compound & symmetry & case & method & remark & result \\
\hline
interface between ZrNi3 and F-terminated diamond(001) & - & - & ML-r2SCAN & - & interface energy -2.1 J/m² \\
CuScS2 & P3m1, no. 156 & S-site N (N_S) & ML-HSE06 & further charges may be stable & transition level above valence band (0/-1) 0.0 eV \\
C9H6O2 & P-1 & (10-1) surface, from the bulk band edges & ML-r2SCAN+rVV10 & - & ionization potential 5.4 eV \\
Tl3BSe3 & P2_1/m, no. 11 & Se-site F (F_Se), in the growth that favours it most & ML-r2SCAN+rVV10 with HSE06 band edges & further charges may be stable & formation energy with Fermi level in mid gap 0.9 eV \\
Na(110) on BeO(10−10) (wurtzite structure) & - & - & ML-r2SCAN+rVV10 with HSE06 band edges & - & electron barrier 3.8 eV \\
RuSb32O47 & R3m, no. 160 & - & ML-r2SCAN & - & electron effective mass 2.5 m_e \\
SrZrxHf1−xO3 (x = 0.25)/potassium tantalate heterostructure on BaTi0.5Ge0.5O3(001) & - & - & an ML model of a dielectric-dependent hybrid+SOC & this method failed a lab check & hole barrier from the first layer into the second -0.1 eV \\
CdV2O6 & C2/c & at 300 K & ML-r2SCAN & - & isotopically pure lattice thermal conductivity 2.1 W/(m K) \\